{"compound": "orthorhombic Ge₃Rh₂Ga₉", "space_group": "Immm", "method": "ML-r²SCAN", "reflectance at a wavelength of 450 nm [%]": 61.5}
{"compound": "SrPdZnBi2", "space_group": "P4/nmm", "method": "ML-r²SCAN", "reflectance at a wavelength of 450 nm [%]": 49.6}
{"compound": "Ca4Cu3S5", "space_group": "P63/mmc", "method": "ML-r²SCAN", "reflectance at a wavelength of 450 nm [%]": 23.0}
{"compound": "tetragonal La₇YNi₄Au₂", "space_group": "P-4m2", "method": "ML-r²SCAN", "reflectance at a wavelength of 450 nm [%]": 53.2}
{"compound": "rhombohedral Sr₃Ir₇Zn₂", "space_group": "R-3m", "method": "ML-r²SCAN", "reflectance at a wavelength of 450 nm [%]": 61.8}
{"compound": "tetragonal Zr₄Co₅In", "space_group": "P4/mmm", "method": "ML-r²SCAN", "reflectance at a wavelength of 450 nm [%]": 51.0}
{"compound": "tetragonal La₂Ir₄GaSi₃", "space_group": "P-4m2", "method": "ML-r²SCAN", "reflectance at a wavelength of 450 nm [%]": 46.0}
{"compound": "monoclinic YZn₉Au₃", "space_group": "C2/m", "method": "ML-r²SCAN", "reflectance at a wavelength of 450 nm [%]": 57.5}
{"compound": "trigonal AlGa₆Ni₁₂Ge₂B₄", "space_group": "P-3m1", "method": "ML-r²SCAN", "reflectance at a wavelength of 450 nm [%]": 44.8}
{"compound": "ScInAl", "space_group": "P4/nmm", "method": "ML-r²SCAN", "reflectance at a wavelength of 450 nm [%]": 54.5}
{"compound": "tetragonal La₄Rh₃Mn", "space_group": "P4/mmm", "method": "ML-r²SCAN", "reflectance at a wavelength of 450 nm [%]": 50.8}
{"compound": "trigonal Ca₁₂HfAgPtRh", "space_group": "P3m1", "method": "ML-r²SCAN", "reflectance at a wavelength of 450 nm [%]": 55.1}